Within ML-r2SCAN, a (101)-oriented surface of orthorhombic TiO2 (Pnma) is found to have a surface energy of 0.66 J/m2.
Within ML-r2SCAN, the (110) surface of Ta2Hf3 (I4/mmm) is found to have a surface energy of 2.04 J/m2.
A (021)-oriented surface of monoclinic In5Te6 (C2/m) was studied in ML-r2SCAN+rVV10, where its surface energy equals 0.42 J/m2.
A (114)-oriented surface of tetragonal Ru4NbTi3 (I4/mmm) was studied in ML-r2SCAN, where its surface energy equals 2.57 J/m2.